Surrogate-model predictions

formula & space group & case & method & remark & result \\
\hline
wurtzite GaN & - & extra Ni atom between lattice sites paired with a single Al atom replacing Ga at nearest-neighbour distance & ML-HSE06 & shallow levels aren't counted & charge transition level (+1/0) below the conduction band minimum 1.37 eV \\
monoclinic HfO2 & - & F_O substitutional defect as a nearest neighbour of an interstitial Li atom & estimated HSE06 & shallow levels aren't counted & transition level below conduction band (+2/0) 0.67 eV \\
bulk 2H-WSe2 & - & Ca on W's site next to interstitial O & ML-HSE06 & shallow levels aren't counted & charge transition level (0/-1) below the conduction band minimum 0.86 eV \\
zinc-blende ZnS & F-43m & nearest-neighbour pair of a single Sb atom replacing Zn and a single Li interstitial & ML-estimated HSE06 & shallow levels aren't counted & distance of the +2/+1 level below the conduction band 1.5 eV \\
quartz-type GeO2 & - & substitutional Sc on the Ge site next to the Ge monovacancy & ML-predicted HSE06 & shallow levels aren't counted & charge transition level (+1/0) below the conduction band minimum 4.02 eV \\
beta-Si3N4 & - & 1NN complex of a single O interstitial with substitutional Al on the Si site & ML-predicted HSE06 & shallow levels aren't counted & transition level below conduction band (-1/-3) 2.71 eV \\
silicon & - & nearest-neighbor pair of a nickel interstitial and a beryllium atom occupying a silicon site & estimated HSE06 & shallow levels aren't counted & energy of the 0/-1 transition below the conduction band bottom 1.06 eV \\
HfZrO4 & Pc & Be_Hf-C_i pair, an ordered alloy & ML-estimated HSE06 & shallow levels aren't counted & -1/-2 level below the conduction band minimum 1.67 eV \\
zircon, ZrSiO4 & - & complex of arsenic at an oxygen site and gallium on the silicon site & ML-estimated HSE06 & shallow levels aren't counted & depth of the +6/+4 level below the CBM 6.24 eV \\
3C-SiC & - & Cl occupying one Si site in the first coordination shell of a single Ag atom replacing Si & ML-estimated HSE06 & shallow levels aren't counted & E_C − ε(+1/0) 1.26 eV \\
monoclinic ZrO2 & P21/c & interstitial H paired with an extra, interstitial Mn atom & ML-HSE06 & shallow levels aren't counted & transition level below conduction band (+4/+3) 3.39 eV \\
α-Al2O3 & - & vacant Al site paired with a Cu interstitial & ML-HSE06 & shallow levels aren't counted & transition level below conduction band (+1/0) 7.01 eV \\
hafnon, HfSiO4 & - & Cl_O-Mg_Si complex & ML-HSE06 & shallow levels aren't counted & transition level below conduction band (0/-1) 5.73 eV \\
zinc-blende GaP & F-43m & nearest-neighbor pair of a missing P atom and Y replacing a Ga atom & ML-HSE06 & shallow levels aren't counted & ε(-2/-3) measured down from the conduction band edge 0.13 eV \\
zinc-blende InP & F-43m & single Ca atom replacing In with the Fe interstitial as its nearest neighbour & surrogate HSE06 & shallow levels aren't counted & +1/0 thermodynamic level below the CBM 0.79 eV \\
rutile TiO2 & - & one Sn atom in place of a host Ti atom as a nearest neighbour of S substituting for O & ML-predicted HSE06 & shallow levels aren't counted & +6/+4 thermodynamic level below the CBM 2.22 eV \\
cubic Y2O3 & - & single O interstitial immediately neighbouring one Li atom in place of a host Y atom & ML-predicted HSE06 & shallow levels aren't counted & ε(-1/-2) measured down from the conduction band edge 3.85 eV \\
rutile SnO2 & P42/mnm & Y_Sn-Co_i complex & surrogate HSE06 & shallow levels aren't counted & +1/0 thermodynamic level below the CBM 0.3 eV \\
cubic In2O3 & - & nearest-neighbor pair of a Co interstitial and a V_In vacancy & ML-estimated HSE06 & shallow levels aren't counted & E_C − ε(0/-1) 0.86 eV \\
2H-WS2 & - & N on S's site next to interstitial Mn & ML-estimated HSE06 & shallow levels aren't counted & +1/0 thermodynamic level below the CBM 0.29 eV \\
rhombohedral LaAlO3 & - & Mg_Al substitutional defect directly beside an interstitial Co atom & ML-HSE06 & shallow levels aren't counted & depth of the +1/0 level below the CBM 2.57 eV \\
monoclinic Ga2O3 & - & substitutional tantalum on the gallium sublattice paired with titanium substituting for gallium & ML-estimated HSE06 & shallow levels aren't counted & CBM-referenced depth of ε(+3/+2) 1.36 eV \\
zinc-blende GaSb & F-43m & Ag on Ga's site next to Cu on Ga's site & surrogate HSE06 & shallow levels aren't counted & energy of the -1/-2 transition below the conduction band bottom 0.52 eV \\
ceria (CeO2) & Fm-3m & vacancy on the Ce sublattice and a single Y atom replacing Ce side by side & estimated HSE06 & shallow levels aren't counted & E_C − ε(0/-1) 2.4 eV \\
crystalline InGaZnO4, with Ga and Zn ordered in rows & - & Ca_Ga substitutional defect adjacent to Si substituting for Zn & estimated HSE06 & shallow levels aren't counted & energy of the +2/+1 transition below the conduction band bottom 2.96 eV \\
wurtzite AlN & - & Ti_Al-Co_i pair & ML-estimated HSE06 & shallow levels aren't counted & depth of the +2/+1 level below the CBM 2.96 eV \\
wurtzite BeO & P63mc & Ga on the Be site next to Ta in place of one Be atom & ML-estimated HSE06 & shallow levels aren't counted & +2/0 level below the conduction band minimum 3.49 eV \\
α-quartz SiO2 & - & nearest-neighbour configuration of the Ba-on-Si substitution and the S_O substitutional defect & ML-predicted HSE06 & shallow levels aren't counted & charge transition level (-1/-2) below the conduction band minimum 3.12 eV \\
cubic diamond (C) & - & As substituting for C in the first coordination shell of a single Mn interstitial & ML-predicted HSE06 & shallow levels aren't counted & transition level below conduction band (0/-1) 0.07 eV \\
bulk hexagonal BN & - & substitutional N on the B site with In occupying one B site as its nearest neighbour & surrogate HSE06 & shallow levels aren't counted & CBM-referenced depth of ε(0/-1) 1.09 eV \\